Hf2O3Te in Pca21, (102) surface, from the bulk band edges
functional: ML-r²SCAN
valence band maximum below the vacuum level: 4.87 eV

Ti3W4C7 in R-3m
functional: ML-r²SCAN
bulk modulus K: 343 GPa